Every entry in this file is a machine-learned estimate of what the listed functional would return, not a calculated or measured result. Some random noise has been added.

Density functional theory with surrogate HSE06 puts the complex binding energy (sum of the two neutral formation energies minus that of the neutral pair) for the first-neighbour pair formed by B occupying one Ge site and an interstitial Nb atom in SiGe, ordered as zinc blende (the real alloy is random) at 1.4 eV.
Going by surrogate HSE06, the defect-pair binding energy (all species neutral, positive for attraction) for Sn on the Si sublattice and the Fe_i defect on neighbouring sites in silicon should be 0.2 eV.
For substitutional Ni on the Ge site and an extra W atom between lattice sites in adjacent positions in the germanium lattice, the pair stabilization energy (energy saved by combining two neutral defects into a neutral complex) expected from surrogate HSE06 is 2.0 eV.
The table lists the surrogate HSE06 total binding energy (energy released on assembling the neutral cluster from isolated neutral defects) for the vacancy-centred As2Ge2V cluster in silicon as 4.49 eV.
We consider one Se atom in place of a host Ge atom in the first coordination shell of the Li interstitial in Ge, for which the surrogate HSE06 pair binding energy (neutral charge states, negative if unbound) is about 0.3 eV.
For Sn at a site normally held by Ge with the Sr_Ge substitutional defect as its nearest neighbour in germanium, the neutral-pair binding energy (positive when the pair is more stable than its separate neutral parts) at the surrogate HSE06 level of theory is 0.3 eV.
For a system consisting of Zn at an interstitial site with vanadium on the Si sublattice as its nearest neighbour in SiGe (F-43m), the surrogate HSE06 binding energy (neutral pair relative to its separate neutral parts, positive if bound) is 2.68 eV.
This section concerns the Ta_i defect and the Pd-on-Si substitution side by side in SiGe, ordered as zinc blende (the real alloy is random) (remark: all defects neutral), whose defect-pair binding energy in surrogate HSE06 is about 2.3 eV.
Going by surrogate HSE06, the pair binding energy (energy of the isolated neutral defects minus that of the neutral pair) for Ge (Fd-3m) with a single Ta interstitial sitting right next to one Fe atom in an interstitial position should be 2.0 eV.
Question: For F at a site normally held by Si in the first coordination shell of the Hf_i defect in SiGe, ordered as zinc blende (the real alloy is random), what is the pairing energy (isolated neutral defects minus neutral pair, positive if bound) in surrogate HSE06? Answer: 2.69 eV.
When H substituting for Si in the first coordination shell of interstitial Sc in Si is treated with surrogate HSE06, the neutral-pair binding energy is about 3.2 eV.
Surrogate HSE06 predicts the pair binding energy (neutral charge states, negative if unbound) for the Al_i defect with the Cr interstitial as its nearest neighbour in Ge to be 1.38 eV.
